# Machine-learning estimates (not first-principles results)

We ran ML-r²SCAN+rVV10 on CsKAg2Br4 [I222] and found that its mean electron effective mass is 0.4 m_e.
When Tl$_{3}$Rb$_{3}$K$_{2}$F$_{12}$ [Pnma] is calculated with ML-r2SCAN, the mean electron effective mass is 1.5 m_e.
When PdRb$_{2}$S$_{16}$ [P-4b2] is calculated with ML-r²SCAN+rVV10, the mean electron effective mass is 3 m_e.
When C16H18N2O9 [P1] is calculated with ML-r²SCAN+rVV10, the mean electron effective mass is 9 m_e.